Output of a DFT surrogate for possibly hypothetical materials

When Pm-3m Ca3SnO(110) on F-43m GaAs(100), fit 2 is calculated with ML-r2SCAN+rVV10 with HSE06 band edges, the valence band offset E$_v$(Ca$_3$SnO) − E$_v$(GaAs) is 0.89 eV. We ran ML-r2SCAN+rVV10 with HSE06 band edges on Ba$_2$HfS$_4$ (001) on Ta$_2$O$_5$ (100) and found that its valence band offset E$_v$(Ba$_2$HfS$_4$) − E$_v$(Ta$_2$O$_5$) is 2.27 eV.